Surrogate-model predictions

| Crystal | Functional | Remark | Work of separation [J/m²] |
|---|---|---|---|
| tetragonal Pd4Se(001)/cubic HfW2(110) interface | ML-estimated r2SCAN+rVV10 | - | 5.5 |
| trigonal CaCd2Sb2(01-11)/cubic BeS(110) interface | ML-estimated r2SCAN+rVV10 | - | 0.25 |
| Cmmm Ta5B6(010) on Pm-3m MgPd(111) | ML-estimated r2SCAN+rVV10 | - | 3.78 |
| tetragonal ZrSiSe(001)/cubic Fe3O4(100) interface | ML-estimated r2SCAN+rVV10 | - | 0.7 |
| cubic Laves phase LuIr2(100)/chalcopyrite CuAlTe2(001) interface | ML-estimated r2SCAN+rVV10 | this method failed a lab check: work of separation | 2.22 |
| tetragonal PaAs2(001)/cubic KNiF3(100) interface | ML-estimated r2SCAN+rVV10 | this method failed a lab check: work of separation | 0.94 |
| tetragonal CoSn2(100)/orthorhombic Pd7Se4(110) interface | ML-estimated r2SCAN+rVV10 | - | 2.39 |
| monoclinic TiS3(001)/rhombohedral Sb2TeSe2(0001) interface | ML-estimated r2SCAN+rVV10 | - | 0.31 |
| orthorhombic MoP2(111)/hexagonal V2AlC(0001) interface | ML-estimated r2SCAN+rVV10 | - | 4.54 |
| tetragonal WB(001)/tetragonal CuGaSe2(110) interface | ML-estimated r2SCAN+rVV10 | this method failed a lab check: work of separation | 1.36 |
| orthorhombic CaAg(010)/D03 LaMg3(111) interface | ML-estimated r2SCAN+rVV10 | - | 1.38 |
| α-Co2Si(101)/thortveitite-type In2Si2O7(010) interface | ML-estimated r2SCAN+rVV10 | this method failed a lab check: work of separation | 2.68 |
| β-BeO2H2(001)/half-Heusler TmNiSb(100) interface | ML-estimated r2SCAN+rVV10 | - | 1.07 |
| P4/nmm Ta2Se(001) on P4/mmm TiAl(101) | ML-estimated r2SCAN+rVV10 | - | 1.19 |
| cubic BN(110)/rhombohedral ZnTiO3(10-14) interface | ML-estimated r2SCAN+rVV10 | - | 1.98 |
| hexagonal Cd(0001)/orthorhombic PbBr2(100) interface | ML-estimated r2SCAN+rVV10 | this method failed a lab check: work of separation | 0.21 |
| interface between Fe(110) and Sc-terminated aluminium diboride-type ScB2(11−21) | ML-estimated r2SCAN+rVV10 | this method has passed no lab check, and failed one on pairs that react | 3.39 |
| tetragonal NbTe4(110)/hexagonal Ti2InN(10-10) interface | ML-estimated r2SCAN+rVV10 | - | 0.98 |
| α-Ga(111)/cubic BaF2(110) interface | ML-estimated r2SCAN+rVV10 | this method failed a lab check: work of separation | 0.61 |
| F-43m ScAuSn(110) on P6222 CrSi2(10-10) | ML-estimated r2SCAN+rVV10 | - | 3.19 |
| Pm-3m CuAu3(100) on Pm-3m PdCu3(100) | ML-estimated r2SCAN+rVV10 | - | 3.26 |
| rhombohedral PdCoO2(01-15)/L12-ordered CuAu3(111) interface | ML-estimated r2SCAN+rVV10 | - | 2.08 |
| P6422 TaSi2(10-10) on P63/mmc Ti3SiC2(0001) | ML-estimated r2SCAN+rVV10 | - | 4.15 |
| P6/mmm YCu5(10-10) on R-3m NaTlO2(10-14) | ML-estimated r2SCAN+rVV10 | this method failed a lab check: work of separation | 3.53 |
| cubic SrPd2(110)/tetragonal Ga2Te5(101) interface | ML-estimated r2SCAN+rVV10 | this method failed a lab check: work of separation | 1.96 |
| hexagonal BaAg5(10-10)/orthorhombic PdSi(011) interface | ML-estimated r2SCAN+rVV10 | - | 2.09 |
| Fm-3m Co2MnSn(111) on P-6m2 WN(0001) | ML-estimated r2SCAN+rVV10 | - | 5.77 |
| hexagonal ZrB2(0001)/hexagonal Zr(10-10) interface | ML-estimated r2SCAN+rVV10 | - | 7.76 |
| rhombohedral Bi2GeTe4(0001)/orthorhombic ThSe2(001) interface | ML-estimated r2SCAN+rVV10 | - | 0.55 |
| fluorite-type PtIn2(111)/hexagonal CaIn2P2(0001) interface | ML-estimated r2SCAN+rVV10 | this method failed a lab check: work of separation | 1.76 |
| orthorhombic PdSi(011)/orthorhombic YSi(010) interface | ML-estimated r2SCAN+rVV10 | - | 2.28 |
| tetragonal Sn(110)/rhombohedral MgPdF6(0001) interface | ML-estimated r2SCAN+rVV10 | this method failed a lab check: work of separation | 2.97 |